Furthermore, Ga0.05La0.95I3 exhibits an ML-estimated band gap energy of 2.1 electron-volts.